Ca$_6$NpO$_{12}$ (R$\bar{3}$, No. 148); ML-r2SCAN meta-GGA; estimated direct band gap: 1.32 eV
Cd$_2$AlPaO$_6$ (P2$_1$/c, No. 14); ML-HSE06 hybrid DFT; estimated direct band gap: 4.26 eV
Si$_{18}$H$_{16}$FAs (P$\bar{1}$, No. 2); ML-HSE06 hybrid DFT; estimated direct band gap: 2.64 eV
BaNiSb$_4$F$_{24}$ (P4/mbm, No. 127); ML-r2SCAN+rVV10; estimated direct band gap: 4.01 eV
AgY5S8 (C2/m); ML-r2SCAN meta-GGA; estimated direct band gap: 1.84 eV
LiMnNiCl$_5$ (P1, No. 1); ML-HSE06 hybrid DFT; estimated direct band gap: 3.81 eV
Pa$_2$B$_6$H$_9$Br$_4$Cl$_{13}$ (P$\bar{1}$, No. 2); ML-HSE06 hybrid DFT; estimated direct band gap: 2.78 eV
SrAlPSe (Pca2$_1$, No. 29); ML-HSE06 hybrid DFT; estimated direct band gap: 2.50 eV
CeYTl$_2$SO$_3$ (P2$_1$, No. 4); ML-r2SCAN+rVV10; estimated direct band gap: 0.39 eV
Ba$_{16}$Sr$_4$Te$_5$Se$_{15}$ (P2/m, No. 10); ML-r2SCAN+rVV10; estimated direct band gap: 1.90 eV
Cu5H5NICl (P-1); ML-r2SCAN+rVV10; estimated direct band gap: 0.98 eV
RbCaTiCl$_6$ (C2, No. 5); ML-HSE06 hybrid DFT; estimated direct band gap: 3.00 eV